Ti-V-Ir compound TiV2Ir3 (P4/mmm, tetragonal); ML-r2SCAN meta-GGA; real dielectric function ε_1(633 nm) 11.9